ScAl2Ir18Pd2O (#12) by ML-DFT (r2SCAN) → interband ε2 (0.5 eV) 160
PaTa2B3O12 (C2/c) by ML-hybrid DFT (HSE06) → predicted least direct gap 4.46 eV
Sc6GeSe3S2 (#12) by ML-DFT (r2SCAN) → reflectance (633 nm) 28.1 %
Zn2TiO4 (#74) by ML-DFT (r2SCAN) → electron polaron binding 182 meV